Estimates for ideal, clean interfaces

Calculations on R-3m LiPb(11-20) on Pn-3m Ag2O(100) with surrogate r2SCAN+rVV10 (remark: this method failed a lab check: work of separation) yield a work of interfacial separation of 2 J/m^2.
Calculations on MoSi2-type TaNi2(001) deposited on monoclinic Li3TaO4(001) with surrogate r2SCAN+rVV10 (remark: this method failed a lab check: work of separation) yield a work of interfacial separation of 2 J/m^2.
Calculations on Pm-3m NbRh3(100) on I4/mcm Ta2B(101) with surrogate r2SCAN+rVV10 yield a work of interfacial separation of 5.2 J/m^2.
Calculations on I-42d AgGaSe2(110) on P-3m1 ThCu2P2(0001) with surrogate r2SCAN+rVV10 yield a work of interfacial separation of 0.6 J/m^2.
Calculations on R-3m SrNiF6(11-20) on R-3c NaNO3(11-20) with surrogate r2SCAN+rVV10 yield a work of interfacial separation of 0.8 J/m^2.
Calculations on tetragonal Zr2Si(211) deposited on cubic TiN(100) with surrogate r2SCAN+rVV10 yield a work of interfacial separation of 2.3 J/m^2.
With surrogate r2SCAN+rVV10, we obtain for hexagonal FeSn(10-10) deposited on cubic TiW(100) [bcc (100)] a work of interfacial separation of 3.2 J/m^2.
Calculations on orthorhombic AgCu2PS4(010) deposited on orthorhombic K2Se3(110) with surrogate r2SCAN+rVV10 yield a work of interfacial separation of 0.5 J/m^2.
Calculations on Cu(111) on NbC(110) (rock salt structure) with surrogate r2SCAN+rVV10 (remark: this method has passed no lab check, and failed one on pairs that react) yield a work of separation (WoS) of 3.4 J/m^2.
With surrogate r2SCAN+rVV10, we obtain for ilmenite-type CaSnO3(10-14) deposited on tetragonal CuAlSe2(110) a work of interfacial separation of 1.4 J/m^2.
With surrogate r2SCAN+rVV10, we obtain for cubic LuRh2(110) deposited on rhombohedral Ga2O3(01-12) (remark: this method failed a lab check: work of separation) a work of interfacial separation of 2.6 J/m^2.
With surrogate r2SCAN+rVV10, we obtain for B2 HoMg(100) deposited on tetragonal TiAl3(101) a work of interfacial separation of 2.8 J/m^2.
With surrogate r2SCAN+rVV10, we obtain for bcc Nb(110) deposited on cubic MgAl2O4(110) (remark: this method failed a lab check: work of separation) a work of interfacial separation of 2 J/m^2.
With surrogate r2SCAN+rVV10, we obtain for chalcopyrite CaGeN2(100) deposited on cubic SnTe(100) a work of interfacial separation of 1.4 J/m^2.
With surrogate r2SCAN+rVV10, we obtain for cubic LaSn3(100) deposited on monoclinic CoGe(100) a work of interfacial separation of 2 J/m^2.
With surrogate r2SCAN+rVV10, we obtain for cubic GaP(100) deposited on α-CdP2(100) a work of interfacial separation of 1.6 J/m^2.